A fitted model's guesses for known or invented materials (not calculations).

cubic Sr2BIrTe6 in Fm-3m was studied in ML-r²SCAN, where its magnon bandwidth W equals 160 meV.
Within ML-r2SCAN+rVV10 shifted to the HSE06 gap, rhombohedral Bi2Se2S in R3m is found to have a birefringence Δn at 589 nm of 0.6.
orthorhombic Sc2Zn2Sn intermetallic in Pmma was studied in ML-r²SCAN, where its reflectivity at 650 nm equals 54 %.
Within ML-r²SCAN, the (10-14) surface of rhombohedral rubidium scandium oxide (RbScO2) in R-3m is found to have an estimated electronic band gap of the surface of 3.3 eV.
monoclinic Na2Sb4O7 in C2/c (T = 300 K) was studied in ML-r²SCAN, where its median speed of heat-carrying phonons equals 1.7 km/s.
Within ML-r²SCAN, Y4Ru3Ir in P4/mmm is found to have an absorptive part of the interband relative permittivity at 3 eV of 9.
orthorhombic calcium nickel silicide (CaNi2Si3) in Cmcm was studied in ML-r²SCAN, where its highest plasma frequency ωp in any direction equals 2.9 eV.
Within ML-r²SCAN, orthorhombic calcium beryllium tungsten nitride (Ca2BeWN4) in P2_12_12_1 is found to have a total integrated IR intensity of 8876 km/mol.
Within ML-r²SCAN, Gd3Ga4Cu9Se3S10 in P-1 is found to have an average energy of the polar longitudinal-optic modes of 28 meV.
trigonal InSbSi2Se6 in P-31c was studied in ML-r2SCAN+rVV10 shifted to the HSE06 gap, where its energy at which direct absorption first reaches 1 per micrometre equals 1.7 eV.
tetragonal TaV5W4 intermetallic in P4/mmm was studied in ML-r²SCAN, where its luminous transmittance T_lum for a 10 nm thin film equals 18 %.
hexagonal HfMg5 intermetallic in P6/mmm was studied in ML-r²SCAN, where its vl equals 5.1 km/s.